formula & space group & theory & electron effective mass [m_0] \\
\hline
ZnTeIBr & P1̄ & ML-r2SCAN+rVV10 & 0.84 \\
AlCrF₅ & Immm & ML-r2SCAN+U & 2.76 \\
Sc8Rh8S21O3 & Pnma & ML-r2SCAN meta-GGA & 1.61 \\
SrCaAgF₅ & R3̄m & ML-r2SCAN meta-GGA & 0.65 \\
CsLaIn₂Ag₂Br₈ & Amm2 & ML-r2SCAN+rVV10 & 1.11 \\
RbS3 & P63/m & ML-r2SCAN meta-GGA & 1.34 \\
K₂Li₂(SO₃)Cl₄ & P2₁/m & ML-r2SCAN meta-GGA & 0.91 \\
Li₄CuNiF₈ & Imma & ML-r2SCAN+U & 16.4 \\
C₇Li₁₂IBrO & P1̄ & ML-r2SCAN+rVV10 & 0.99 \\
In₂W₂O₉ & P1̄ & ML-r2SCAN meta-GGA & 3.1 \\
TlCrP₂S₇ & C2 & ML-r2SCAN meta-GGA & 3.6 \\
Ca₂CoNbO₆ & P2₁/c & ML-r2SCAN+U & 0.83 \\
MoOF & Ama2 & ML-r2SCAN+U & 1.48 \\
La21Al3Ga8N32 & Pmc21 & ML-r2SCAN meta-GGA & 0.84 \\
C₁₀H₁₈MnN₂O₈ & Pc & ML-r2SCAN+rVV10 & 11.0 \\
Ba₂Na₃Cr₂AgO₇ & P6₃/mmc & ML-r2SCAN+rVV10 & 1.50 \\